Compound; Symmetry; Case; Functional; Remark; Result
Dy2NiSi2 (dysprosium nickel silicide); #12; Dy/Ni site exchange, charge: 0; ML-r2SCAN; -; formation energy of a close antisite pair 3.7 eV
amorphous Ge17Al17S66; -; -; ML-r2SCAN; a learned potential made the glass; static relative permittivity 7.1
Sc₃Ti₃Ag₄Ge₆; No. 164; -; ML-r2SCAN; -; plasma frequency ωp 2.1 eV
Co(0001)–ML PdSe₂ interface; -; -; ML-r2SCAN+rVV10 with HSE06 band edges; this method failed a lab check; n-type barrier height 1.0 eV
Ta(111)–ML MoTe₂ interface; -; -; ML-r2SCAN+rVV10; -; work of adhesion W_adh for rigid separation 1.6 J/m²
Sr₃RuO₅; No. 62; -; ML-r2SCAN; -; direction-averaged phonon thermal conductivity of the isotopically pure crystal at 300 K from the Boltzmann transport equation with r2SCAN 2.9 W/m-K
Heusler ScAu₂Al(111); -; -; ML-r2SCAN; -; r²SCAN adsorption energy of H -0.2 eV
YZrN₂(101̄4); No. 166; -; ML-r2SCAN; -; r²SCAN adsorption energy of O -0.8 eV
Ca₃SeO₆; No. 148; at 300 K; ML-r2SCAN; -; monoisotopic lattice thermal conductivity 10 W/m-K
Cd2MnSbO6; C2/m; -; ML-PBEsol+U; -; εs 19
ReBi on amorphous HfO2; -; -; ML-r2SCAN; "a learned potential made the glass; this method failed a lab check"; eWF 4.3 eV
Sr₈As₅S; No. 82; -; ML-r2SCAN+rVV10; -; ΔHf -1.5 eV atom⁻¹
R3̄m RbLaO₂(101̄1) on top of P6₃mc AlN(112̄0), lattice match 3; -; -; ML-r2SCAN+rVV10; this method failed a lab check; separation work 1.1 J/m²
a-Hf-La-Mg-O-N (cation ratio Hf:La:Mg = 57:22:21, N/(N+O) = 0.08); -; -; ML-r2SCAN with HSE06's shift; "a learned potential made the glass; this method failed a lab check"; estimated Tauc band gap 4.5 eV
Li₈Al₈TeS₁₅; No. 5; -; ML-G0W0 with spin-orbit coupling; -; estimated band gap 5.1 eV
Zn₁₀Sn₁₀Sb₂As₃P₁₅; No. 31; -; ML-HSE06; -; ε_inf 11
CaHg2F6; P-62m; -; ML-r2SCAN+rVV10; -; rigidity modulus 31 GPa
P63/mmc Ta2AlC(0001) on C2/m MnPS3(001); -; -; ML-r2SCAN+rVV10 with HSE06 band edges; this method failed a lab check; n-type barrier height 1.6 eV
SrTe₂O₅; No. 14; -; ML-HSE06; -; estimated band gap 4.7 eV
Cs₃Hf₂Cu₃Bi₄Se₁₂; No. 166; -; ML-HSE06; -; estimated band gap 1.1 eV
CeNb2N4; Pnma; neutral N vacancy, N-rich; ML-r2SCAN; -; E_form 2.4 eV
Rb₅HgCl₄; No. 123; -; ML-r2SCAN+rVV10; -; rigidity modulus 9 GPa
Sm₂Be₂Ga; No. 71; -; ML-PBEsol; -; ΔHf -0.3 eV atom⁻¹
interface of InAs₀.₅P₀.₅ with In₀.₂₅Al₀.₇₅As grown on InP(110); -; -; ML-HSE06 + spin-orbit coupling; this method failed a lab check; VBO (InAs₀.₅P₀.₅ − In₀.₂₅Al₀.₇₅As) 0.2 eV